Estimated by a model fitted to DFT

compound & method & remark & work of separation W$_{sep}$ [J m-2] \\
\hline
Im$\bar{3}$m Na(100) grown on P6$_3$/mmc Zr(10$\bar{1}$1) & ML-estimated r²SCAN+rVV10 & - & 1.11 \\
I4/mmm WSi2(110) on P4/mmm PdHg(101) & ML-estimated r²SCAN+rVV10 & - & 2.43 \\
I4/mcm W$_2$B(101) grown on R$\bar{3}$m Ba$_3$P$_2$O$_8$(01$\bar{1}$5) & ML-estimated r²SCAN+rVV10 & this method failed a lab check: work of separation & 1.44 \\
P-3m1 PtSe2(0001) on C2/m TaTe2(20-1) & ML-estimated r²SCAN+rVV10 & - & 0.39 \\
Ir(111) coating on YSi(010) & ML-estimated r²SCAN+rVV10 & this method has passed no lab check, and failed one on pairs that react & 3.5 \\
I4/mcm Zr$_2$Si(101) grown on Pnnm FeAs$_2$(010) & ML-estimated r²SCAN+rVV10 & this method failed a lab check: work of separation & 2.97 \\
P4/mbm V$_3$B$_2$(201) grown on Fm$\bar{3}$m Pt(100) & ML-estimated r²SCAN+rVV10 & - & 5.59 \\
R$\bar{3}$c LaCuO$_3$(11$\bar{2}$0) grown on Fm$\bar{3}$m ThN(100) & ML-estimated r²SCAN+rVV10 & - & 5.16 \\
Al$_3$Sc(111) coating on LiGaO$_2$(100) & ML-estimated r²SCAN+rVV10 & this method failed a lab check: a work of adhesion's change between two substrates & 2.36 \\
Fm$\bar{3}$m Al(111) grown on I4$_1$/amd Mo$_2$N(101) & ML-estimated r²SCAN+rVV10 & - & 4.51 \\
P6/mmm NbAu$_2$(11$\bar{2}$0) grown on P6$_3$/mmc RhTe(10$\bar{1}$0) & ML-estimated r²SCAN+rVV10 & - & 2.22 \\
P6$_3$/mmc Nb$_2$AlC(0001) grown on R$\bar{3}$m KLaO$_2$(10$\bar{1}$4) & ML-estimated r²SCAN+rVV10 & this method failed a lab check: work of separation & 1.02 \\
P4/mmm PdHg(110) on C2/c Bi2Se3O10(11-1) & ML-estimated r²SCAN+rVV10 & this method failed a lab check: work of separation & 0.53 \\
P$\bar{6}$m2 ZrTe(10$\bar{1}$0) grown on C2/m Hf$_2$Te(001) & ML-estimated r²SCAN+rVV10 & - & 0.79 \\
R$\bar{3}$m PdCoO$_2$(0001) grown on I4/mmm SnF$_4$(001) & ML-estimated r²SCAN+rVV10 & this method failed a lab check: work of separation & 1.03 \\
Fm-3m ScSe(100) on R-3m KYS2(10-11) & ML-estimated r²SCAN+rVV10 & this method failed a lab check: work of separation & 0.41 \\
Pm$\bar{3}$m SrMg(111) grown on Fd$\bar{3}$m Si(111) & ML-estimated r²SCAN+rVV10 & this method failed a lab check: work of separation & 2.47 \\
P6$_3$/mmc Ti$_2$AlN(0001) grown on P6$_3$mc AlN(10$\bar{1}$0) & ML-estimated r²SCAN+rVV10 & this method failed a lab check: work of separation & 3.62 \\
Pm-3n Nb3Sn(100) on Fm-3m PtIn2(111) & ML-estimated r²SCAN+rVV10 & - & 2.59 \\
Be(0001) coating on VC(110) & ML-estimated r²SCAN+rVV10 & this method has passed no lab check, and failed one on pairs that react & 4.22 \\
Pm$\bar{3}$m FeNi$_3$(110) grown on R$\bar{3}$m TlBiS$_2$(10$\bar{1}$4) & ML-estimated r²SCAN+rVV10 & this method failed a lab check: work of separation & 2.59 \\
Fm$\bar{3}$m Na$_2$Te(110) grown on F$\bar{4}$3m AlSb(110) & ML-estimated r²SCAN+rVV10 & - & 0.4 \\
Pm$\bar{3}$m TiIr$_3$(110) grown on R$\bar{3}$m CaCN$_2$(11$\bar{2}$0) & ML-estimated r²SCAN+rVV10 & this method failed a lab check: work of separation & 1.19 \\
Pm$\bar{3}$m TbMg(110) grown on I4/mcm Mo$_5$Ge$_3$(101) & ML-estimated r²SCAN+rVV10 & - & 2.85 \\